Estimated by a model fitted to DFT

Q: What does estimated HSE06 give for the nitrogen–germanium complex (N(P)–Ge(In)) in zinc blende InP (F-43m, cubic)?
A: The complex binding energy for Ge(In)^+ + N(P)^0 + e⁻ -> (Ge(In)-N(P))^0 (positive if bound) is -0.09 eV.

Task: estimate the ML-predicted HSE06 result for interstitial C next to interstitial N in α-SnO (P4/nmm).
Answer: complex binding energy for C(i)^2+ + N(i)^- -> (C(i)-N(i))^+ (positive if bound) 2.24 eV

Q: What does estimated HSE06 give for Be on In's site next to Ge on In's site in bixbyite In2O3 (Ia-3)?
A: The complex binding energy for Be(In)^0 + Ge(In)^+ -> (Be(In)-Ge(In))^+ (positive if bound) is 0.25 eV.

Q: What does ML-estimated HSE06 give for Sn on Zn's site next to interstitial C in zinc-blende ZnSe (F-43m)?
A: The complex binding energy for Sn(Zn)^0 + C(i)^0 -> (Sn(Zn)-C(i))^0 (positive if bound) is 1.04 eV.

Q: What does ML-HSE06 give for the platinum–indium complex (Pt(Ge)–In(Ge)) in diamond-cubic Ge (Fd-3m, cubic)?
A: The complex binding energy for Fermi energy at the conduction band edge (positive if bound) is 0.07 eV.

Q: What does ML-HSE06 give for the nitrogen–fluorine complex (N(i)–F(P)) in 3C-GaP?
A: The complex binding energy for neutral defects (positive if bound) is 2.21 eV.

Task: estimate the estimated HSE06 result for the hydrogen–yttrium complex (H(i)–Y(Mg)) in rock salt MgO.
Answer: complex binding energy for Y(Mg)^+ + H(i)^- -> (Y(Mg)-H(i))^0 (positive if bound) 1.06 eV

Task: estimate the ML-HSE06 result for the strontium–selenium complex (Sr(Al)–Se(O)) in theta-Al2O3.
Answer: complex binding energy for Se(O)^+ + Sr(Al)^- -> (Se(O)-Sr(Al))^0 (positive if bound) 1.2 eV

Task: estimate the estimated HSE06 result for C on Sr's site next to Ge on Sr's site in tetragonal SrTiO3 (I4/mcm).
Answer: complex binding energy for Fermi energy at mid-gap (positive if bound) 0.7 eV

Task: estimate the ML-estimated HSE06 result for the yttrium–bromine complex (Y(Al)–Br(N)) in wurtzite AlN (P63mc, hexagonal).
Answer: complex binding energy for Br(N)^0 + Y(Al)^0 -> (Br(N)-Y(Al))^0 (positive if bound) 0.33 eV

Task: estimate the estimated HSE06 result for the lutetium–carbon complex (Lu(B)–C(B)) in cubic BN.
Answer: complex binding energy for C(B)^+ + Lu(B)^0 -> (C(B)-Lu(B))^+ (positive if bound) 0.46 eV

Q: What does estimated HSE06 give for the silicon–lanthanum complex (Si(W)–La(W)) in 2H-WS2 (P63/mmc, hexagonal)?
A: The complex binding energy for La(W)^- + Si(W)^- -> (La(W)-Si(W))^2- (positive if bound) is 0.43 eV.

Task: estimate the ML-predicted HSE06 result for the vacancy–titanium complex (v(Ga)–Ti(Ga)) in zinc blende GaSb (F-43m, cubic).
Answer: complex binding energy for Fermi energy at the valence band edge (positive if bound) 0.4 eV

Q: What does surrogate HSE06 give for the nickel–calcium complex (Ni(i)–Ca(Ga)) in α-GaN?
A: The complex binding energy for Ca(Ga)^- + Ni(i)^2+ -> (Ca(Ga)-Ni(i))^+ (positive if bound) is 1.54 eV.

Q: What does ML-HSE06 give for the silicon–lutetium complex (Si(Hf)–Lu(Hf)) in HfO2 (Pca21, orthorhombic)?
A: The complex binding energy for Lu(Hf)^- + Si(Hf)^- -> (Lu(Hf)-Si(Hf))^2- (positive if bound) is 0.06 eV.

Q: What does ML-predicted HSE06 give for Ge on Si's site next to Re on Si's site in β-Si3N4 (P63/m)?
A: The complex binding energy for Ge(Si)^0 + Re(Si)^0 -> (Ge(Si)-Re(Si))^0 (positive if bound) is 0.04 eV.